Task: estimate the ML-r²SCAN result for La3Y3ZnAg14Sn6 (P1).
Answer: mean interband ε2 from 800 to 2500 nm 34

Q: What does ML-r²SCAN give for HfIn3IrPt2Au9 (R3m)?
A: The mean interband ε2 from 800 to 2500 nm is 47.

Q: What does ML-r²SCAN give for P5AlSb3 (P63/mcm)?
A: The mean interband ε2 from 800 to 2500 nm is 13.

Task: estimate the ML-r²SCAN result for YIn3 (Pmmn).
Answer: mean interband ε2 from 800 to 2500 nm 52

Task: estimate the ML-r²SCAN result for EuCe2Al (Immm).
Answer: mean interband ε2 from 800 to 2500 nm 44

Task: estimate the ML-r²SCAN result for Ca4AlAs (R3c).
Answer: mean interband ε2 from 800 to 2500 nm 15

Q: What does ML-r²SCAN give for Pd5AuSi (P4/mmm)?
A: The mean interband ε2 from 800 to 2500 nm is 32.

Q: What does ML-r²SCAN give for Ni3Zn2Ge (Cmmm)?
A: The mean interband ε2 from 800 to 2500 nm is 17.

Task: estimate the ML-r²SCAN result for Sr3Pd2In (P4/mmm).
Answer: mean interband ε2 from 800 to 2500 nm 22

Task: estimate the ML-r²SCAN result for Lu5Nb2Ni2Au (P4/mbm).
Answer: mean interband ε2 from 800 to 2500 nm 48

Task: estimate the ML-r²SCAN result for Co6InMg2 (Cm).
Answer: mean interband ε2 from 800 to 2500 nm 40

Task: estimate the ML-r2SCAN+rVV10 result for Ba6CaNd3PbN7 (Pm).
Answer: mean interband ε2 from 800 to 2500 nm 4